Estimates, from a fitted model

ML-estimated Debye temperature [K]
Tm0.9Pr0.1Al2: 383
RbYMgCd7Te10: 157
Ge12Si4S: 365
RbP2Au2: 171
K0.9Cs0.1B5.67: 825
V5B2P: 732
Cr9Mn4Bi9: 175
CdAg2GeSe4: 179